# Learned estimates of DFT results for materials that may not exist (not calculations)

When (TeO$_2$)$_{0.55}$(SrO)$_{0.45}$ glass is calculated with ML-r2SCAN (remark: a learned potential made the glass), the predicted energy gap including band tails is 2.76 eV.
When Sr$_2$Lu$_{10}$ZnGe$_{10}$Au$_3$ [P$\bar{4}$m2] is calculated with ML-r2SCAN, the formation energy per atom is -0.87 eV per atom.
We ran ML-r2SCAN+rVV10 on (In$_2$O$_3$)$_{0.661}$(GeO$_2$)$_{0.305}$(B$_2$O$_3$)$_{0.034}$ glass (remark: a learned potential made the glass) and found that its gravimetric density is 6.35 g/cm³.
When Ge$_{1-x}$Sn$_x$ (x = 0.125)/GaAs$_{0.3125}$P$_{0.4375}$Sb$_{0.25}$, coherently strained to (110)-oriented Ge is calculated with ML-HSE06 + SOC (remark: this method failed a lab check), the valence band offset (Ge$_{0.875}$Sn$_{0.125}$ relative to GaAs$_{0.3125}$P$_{0.4375}$Sb$_{0.25}$) is 0.70 eV.
We ran ML-r2SCAN+rVV10 with HSE06 band edges on scheelite-type hafnium germanate (112) with a cubic lutetium oxide (110) overlayer and found that its valence band offset (Lu$_2$O$_3$ relative to HfGeO$_4$) is 0.41 eV.
When CaBe5N4 [P2/m] is calculated with ML-HSE06, the predicted electronic band gap is 3.51 eV.
When (GeO$_2$)$_{0.391}$(ZnO)$_{0.283}$(PbO)$_{0.239}$(P$_2$O$_5$)$_{0.087}$ glass is calculated with ML-r2SCAN (remark: a learned potential made the glass), the zero-frequency dielectric constant is 11.0.
When the (100) surface of ordered Mg$_{1.5}$Cd$_{0.5}$RhPtSb$_2$ [Pm] is calculated with ML-RPBE, the DFT-RPBE adsorption energy E$_{ads}$ of H is -0.14 eV.
When PdPt on top of amorphous silica is calculated with ML-r2SCAN (remark: a learned potential made the glass; this method failed a lab check), the Φ$_m$,eff is 4.87 eV.
When lanthanum indate/Ba$_{0.5}$Sr$_{0.5}$Zr$_{0.75}$Sn$_{0.25}$O$_3$, coherently strained to (001)-oriented KNbO$_3$ is calculated with an ML model of a dielectric-dependent hybrid + SOC (remark: this method failed a lab check), the conduction band offset (Ba$_{0.5}$Sr$_{0.5}$Zr$_{0.75}$Sn$_{0.25}$O$_3$ relative to LaInO$_3$) is 0.44 eV.
When amorphous Ga$_{0.6}$Ti$_{0.4}$O$_{1.46}$N$_{0.16}$/silicon is calculated with ML-r2SCAN with hybrid band edges (remark: a learned potential made the glass; this method failed a lab check), the conduction band offset (Ga$_{0.6}$Ti$_{0.4}$O$_{1.46}$N$_{0.16}$ relative to Si) is 0.32 eV.
We ran ML-r2SCAN on intermetallic LaMg$_2$ [Fd$\bar{3}$m] and found that its free-carrier plasma frequency is 3.33 eV.
We ran ML-r2SCAN on B$_{0.56}$Ba$_{0.44}$O$_{0.915}$N$_{0.243}$ glass (remark: a learned potential made the glass) and found that its zero-frequency dielectric constant is 10.7.
We ran ML-r2SCAN+rVV10 with HSE06 band edges on cubic potassium oxide (111) with a tetragonal Ba$_4$Sb$_2$O(001) overlayer and found that its valence band offset (Ba$_4$Sb$_2$O relative to K$_2$O) is 1.24 eV.
When C$_{16}$Cl$_{20}$FeLiN [P$\bar{1}$] is calculated with ML-r2SCAN+rVV10, the effective mass of holes is 23.8 m_0.
We ran ML-r2SCAN and r2SCAN+rVV10 on CsAgSiTe3 [C2/m] and found that its high-frequency dielectric constant ε$_∞$ is 6.17.